Surrogate-model predictions

At the ML-estimated HSE06 level, Na on C's site next to a vacancy of C in C in Fd-3m shows a pairing energy (Na_C⁻ + V_C⁻ -> (Na_C-V_C)²⁻, positive means attraction) of 8.34 eV.

According to estimated HSE06, F on S's site next to Ga on Mo's site in 2H-MoS2 in P63/mmc (remark: shallow levels aren't counted) has a (2−/−) CTL above the VBM of 0.5 eV.